All values below are estimates from a machine-learned model of what the named method would give, not calculations or measurements. Some random noise has been added.

Question: For the (Mn_{Al}–Co_{i}) defect complex in alpha-Al2O3 (#167), what is the E_bind for neutral pair from neutral constituents (positive if bound) in estimated HSE06? Answer: 2.29 eV.
Property: segregation energy per dopant atom; system: O at an interstitial site sitting between the LaGe (relaxed from COD 7222537) film and the SiGe(110) surface (remark: an idealized interface); estimated r²SCAN value: -3.7 eV.
The value we adopt for the estimated HSE06 full dissociation energy (cost of separating the cluster into a vacancy and individual dopants, all neutral) of a vacancy whose nearest neighbours include two Si and one Se in diamond-cubic Ge (Fd-3m) is 3.02 eV.
In this work, the work of separation (relaxed separated slabs minus the joined interface, per unit area, with the impurity on its preferred side) for a film of Ga(010) on WSi2(001) with 3.2e14 F atoms per square centimetre at the interface (remark: not checked against measurements) at the estimated r²SCAN level is 1.0 J m⁻².
In the case of the Mn–Nb complex (Mn_i–Nb_Si) in Si, the binding energy (positive if they attract) (between neutral defects) from estimated HSE06 is 1.6 eV.
If estimated r²SCAN is used for S on a host lattice site at the boundary between Si(110) and a film of PdCu3 (relaxed from COD 5910109) (remark: an idealized interface), the resulting segregation energy (final minus initial energy as the dopant leaves the semiconductor interior for the best interface site) is about -2.2 eV.
We report the estimated HSE06 E_bind (energy released on pairing) for neutral defects for a selenium–chromium defect pair (Se_C–Cr_i) in 4H-SiC (P63mc) as about 0.5 eV.
Question: For an interstitial Cr atom at the buried interface of Pt2Ge (Fe2P type)-covered Si(111) (remark: an idealized interface), what is the dopant segregation energy (best interface site relative to the semiconductor interior, negative if the interface is preferred) in estimated r²SCAN? Answer: -1.74 eV.
For the minimum segregation energy (interface minus semiconductor interior, at the most favourable site) for the Pt3Ga/Si(001) heterointerface hosting interstitial Al (remark: an idealized interface), the estimated r²SCAN value is about -3.5 eV.
We report the estimated HSE06 pairing energy (neutral pair from neutral constituents, positive if bound) for a defect pair of an As-on-Si substitution and Ni at an interstitial site (As_Si–Ni_i) in zircon (ZrSiO4) as 1.4 eV.
Checked the estimated HSE06 association energy (neutral defects, positive if bound) for the vacancy–Mo complex (V_Ga–Moᵢ) in zinc-blende GaSb (F4̄3m, no. 216) and got 2.13 eV.
